Sr2CoNb2O8 (strontium cobalt niobium oxide) [C2/c, #15] by ML-HSE -> predicted VBM–CBM gap 3.92 eV
BeZnP4 (beryllium zinc phosphide) [P43, #78] by ML-HSE06+D3 -> predicted VBM–CBM gap 1.90 eV
RaYAgF6 [P-31c] by ML-HSE -> predicted VBM–CBM gap 4.98 eV
Ru3SeO5 [Cc] by ML-HSE -> predicted VBM–CBM gap 0.62 eV
YNb3Se6 (yttrium niobium selenide) [P6322, #182] by ML-HSE -> predicted VBM–CBM gap 0.82 eV
Ta3NbKrF22 [P-1] by ML-HSE -> predicted VBM–CBM gap 5.53 eV
CaHf8MgZn6O24 [R-3] by ML-HSE -> predicted VBM–CBM gap 5.51 eV
NiCe2SiI2 [P3m1, #156] by ML-HSE -> predicted VBM–CBM gap 0.05 eV
Cr2CuAlSe4 (chromium copper aluminum selenide) [I-4, #82] by ML-HSE -> predicted VBM–CBM gap 0.27 eV
Rb4Co2PdF12 (rubidium cobalt palladium fluoride) [Cm, #8] by ML-HSE -> predicted VBM–CBM gap 3.10 eV
MgSnCl4 [P-42m] by ML-HSE -> predicted VBM–CBM gap 3.73 eV
Sn2In18Ge6As4O35 [P-1, #2] by ML-HSE -> predicted VBM–CBM gap 1.49 eV
Ag6NbBr12 (silver niobium bromide) [R-3, #148] by ML-HSE -> predicted VBM–CBM gap 0.00 eV
Hg3Cu2SiS6 [P212121, #19] by ML-GW (G0W0@HSE06) -> predicted VBM–CBM gap 1.32 eV
PbSr3BrF7 [R32, #155] by ML-HSE -> predicted VBM–CBM gap 5.71 eV
KNaAl2Te2S2 [P4212] by ML-HSE -> predicted VBM–CBM gap 3.12 eV